Machine-learning estimates, not calculations

According to estimated r²SCAN+rVV10, K2NiF4-structured Sr₂TiO₄(001) with an AgMg(110) overlayer (remark: this method failed a lab check: a work of adhesion's change between two substrates) has a separation work of 0.9 J/m^2.
At the estimated r²SCAN+rVV10 level, Imma Zn2SnO4(010) [spinel (110)] on R-3m RbTmS2(10-14) shows an ideal work of separation (W_sep) of 1.4 J/m^2.
According to estimated r²SCAN+rVV10, TaN(101̄0) (tungsten carbide type) with a Re(0001) overlayer (remark: this method has passed no lab check, and failed one on pairs that react) has a separation work of 3.1 J/m^2.
According to estimated r²SCAN+rVV10, the ScBO₃(101̄4)/tetragonal BaTiO₃(210) interface has an ideal work of separation (W_sep) of 1.1 J/m^2.
At the estimated r²SCAN+rVV10 level, the Si₃Ge(210) [diamond structure (310)]/SrAgP(101̄0) interface shows an ideal work of separation (W_sep) of 1.3 J/m^2.
According to estimated r²SCAN+rVV10, the Be(0001)/MnSb(101̄0) interface has an ideal work of separation (W_sep) of 1.8 J/m^2.
At the estimated r²SCAN+rVV10 level, the LiGa(100)/Ti₆O(0001) interface shows an ideal work of separation (W_sep) of 2.6 J/m^2.
At the estimated r²SCAN+rVV10 level, the Ti₃AlC₂(0001)/HfRu(110) interface shows an ideal work of separation (W_sep) of 4.3 J/m^2.